Surrogate-model predictions

{"compound": "α-Al2O3", "system": "Ni_Al substitutional defect in the first coordination shell of F substituting for O", "method": "ML-HSE06", "binding energy (positive if they attract) (F_O(+1) + Ni_Al(-2) → F_O–Ni_Al(-1)) [eV]": 1.73}
{"compound": "orthorhombic Si2N2O", "system": "interstitial Fe adjacent to the H_i defect", "method": "estimated HSE06", "binding energy for E_F pinned at mid-gap [eV]": 0.96}
{"compound": "zinc-blende InP", "system": "complex of a H_i interstitial and an extra, interstitial O atom", "method": "ML-HSE06", "pair binding energy for a Fermi level at mid-gap [eV]": 0.43}
{"compound": "HfZrO4", "space_group": "Pc", "system": "K on Hf's site next to Sc on Hf's site, an ordered alloy", "method": "ML-estimated HSE06", "fixed-charge binding energy for K_Hf(0) + Sc_Hf(-1) → K_Hf–Sc_Hf(-1) [eV]": 0.54}
{"compound": "monoclinic HfO2", "system": "Fe on Hf's site next to Re on Hf's site", "method": "ML-estimated HSE06", "binding energy for Fe_Hf(-2) + Re_Hf(+1) → Fe_Hf–Re_Hf(-1) [eV]": 0.61}
{"compound": "diamond", "system": "Sr on the C sublattice in the first coordination shell of Si on the C sublattice", "method": "estimated HSE06", "defect-pair binding energy for Si_C(0) + Sr_C(+2) → Si_C–Sr_C(+2) [eV]": 1.35}
{"compound": "3C-SiC", "space_group": "F-43m", "system": "empty Si lattice site next to Sn at a site normally held by Si", "method": "surrogate HSE06", "neutral binding energy [eV]": 0.21}
{"compound": "CuAu-I ordered InGaAs2", "space_group": "P-4m2", "system": "substitutional Ta on the Ga sublattice paired with Ti substituting for Ga, an ordered alloy", "method": "surrogate HSE06", "energy released by the reaction Ta_Ga(+1) + Ti_Ga(+1) → Ta_Ga–Ti_Ga(+2) [eV]": -0.2}
{"compound": "diamond cubic Si", "space_group": "Fd-3m", "system": "Cl interstitial paired with interstitial Na", "method": "surrogate HSE06", "charge-conserving binding energy for Cl_i(0) + Na_i(+1) → Cl_i–Na_i(+1) [eV]": 0.31}
{"compound": "beta-Ga2O3", "system": "H interstitial and substitutional Ti on the Ga site on neighbouring sites", "method": "ML-HSE06", "charge-neutral pair binding energy [eV]": 0.02}
{"compound": "bulk 2H-WS2", "system": "Ca substituting for W adjacent to Ti on the W sublattice", "method": "estimated HSE06", "binding energy associated with Ca_W(0) + Ti_W(-1) → Ca_W–Ti_W(-1) [eV]": 0.83}
{"compound": "wurtzite AlN", "space_group": "P63mc", "system": "Be_Al substitution paired with Sc at an Al site", "method": "estimated HSE06", "E_B (neutral) [eV]": 0.12}
{"compound": "wurtzite GaN", "system": "V_N defect immediately neighbouring a single Ta atom replacing Ga", "method": "estimated HSE06", "fixed-charge binding energy (q = +3) [eV]": -0.95}
{"compound": "zinc-blende GaSb", "system": "nearest-neighbor pair of yttrium substituting for gallium and a F_Sb substitution", "method": "estimated HSE06", "binding energy with pair and constituents neutral [eV]": 1.12}
{"compound": "rhombohedral LaAlO3", "system": "Y_La-Ni_i complex", "method": "surrogate HSE06", "binding energy (positive if they attract) (between neutral defects) [eV]": 0.24}
{"compound": "zinc-blende CdTe", "system": "Ag on the Cd sublattice adjacent to interstitial Mn", "method": "estimated HSE06", "binding energy (attraction positive) for Ag_Cd(-1) + Mn_i(+1) → Ag_Cd–Mn_i(0) [eV]": 0.54}
{"compound": "zinc-blende BAs", "system": "La on B's site next to interstitial Na", "method": "ML-predicted HSE06", "binding energy in the neutral charge state [eV]": 0.39}
{"compound": "bixbyite Sc2O3", "system": "nearest-neighbour pair of Ni at an interstitial site and a single B atom replacing Sc", "method": "ML-predicted HSE06", "binding energy (Fermi level at the conduction band's bottom) [eV]": 1.67}
{"compound": "germanium", "system": "complex of substitutional C on the Ge sublattice and a Sb_Ge substitution", "method": "estimated HSE06", "binding energy (positive if they attract) (between neutral defects) [eV]": 0.06}
{"compound": "m-ZrO2", "system": "substitutional Al on the Zr site paired with the Ta-on-Zr substitution at nearest-neighbour distance", "method": "ML-estimated HSE06", "neutral complex dissociation energy [eV]": 4}
{"compound": "zinc-blende GaP", "system": "single Te atom replacing P adjacent to La on the Ga sublattice", "method": "surrogate HSE06", "fixed-charge binding energy for La_Ga(0) + Te_P(+1) → La_Ga–Te_P(+1) [eV]": -0.02}
{"compound": "bixbyite In2O3", "system": "complex of arsenic at an indium site and a Cl_O substitution", "method": "ML-HSE06", "energy gain upon As_In(+2) + Cl_O(+1) → As_In–Cl_O(+3) [eV]": -0.61}
{"compound": "alpha-quartz GeO2", "space_group": "P3121", "system": "silicon in place of one germanium atom paired with titanium in place of one germanium atom", "method": "estimated HSE06", "complex binding energy, Si_Ge(0) + Ti_Ge(0) → Si_Ge–Ti_Ge(0) [eV]": 0.01}
{"compound": "anatase TiO2", "system": "substitutional Al on the Ti site next to the Be interstitial", "method": "ML-predicted HSE06", "stabilization energy of the pair in Al_Ti(0) + Be_i(+2) → Al_Ti–Be_i(+2) [eV]": 0.23}
{"compound": "zinc-blende GaAs", "system": "O on As's site next to Sr on Ga's site", "method": "surrogate HSE06", "energy lowering upon pairing, O_As(+1) + Sr_Ga(-1) → O_As–Sr_Ga(0) [eV]": 1.73}
{"compound": "alpha-SnO", "system": "Si on Sn's site next to Zn on Sn's site", "method": "surrogate HSE06", "binding energy of the complex formed via Si_Sn(0) + Zn_Sn(-1) → Si_Sn–Zn_Sn(-1) [eV]": 0.15}
{"compound": "crystalline InGaZnO4, with Ga and Zn ordered in rows", "system": "Li on Zn's site next to Lu on In's site", "method": "ML-HSE06", "binding energy (positive if they attract) (between neutral defects) [eV]": 0.06}
{"compound": "wurtzite ZnO", "system": "single Ta atom replacing Zn paired with one C atom in place of a host O atom at nearest-neighbour distance", "method": "estimated HSE06", "binding energy (positive if they attract) (between neutral defects) [eV]": 2.27}
{"compound": "SiGe, ordered as zinc blende (the real alloy is random)", "system": "complex of Sc in place of one Ge atom and a vacancy on the Ge site", "method": "ML-predicted HSE06", "binding energy (Fermi level at mid-gap) [eV]": 0.67}
{"compound": "zircon (ZrSiO4)", "system": "nearest-neighbor pair of Y on the Zr site and a Ti_Zr substitution", "method": "ML-estimated HSE06", "binding energy associated with Ti_Zr(+1) + Y_Zr(0) → Ti_Zr–Y_Zr(+1) [eV]": 0.2}
{"compound": "2H-WSe2", "space_group": "P63/mmc", "system": "Ca on W's site next to interstitial W", "method": "surrogate HSE06", "complex binding energy with E_F at the valence band's top [eV]": 1.44}
{"compound": "bixbyite Y2O3", "system": "Li substituting for Y paired with substitutional Mg on the Y sublattice", "method": "ML-estimated HSE06", "binding energy (positive if they attract) (Li_Y(-1) + Mg_Y(-1) → Li_Y–Mg_Y(-2)) [eV]": 0.2}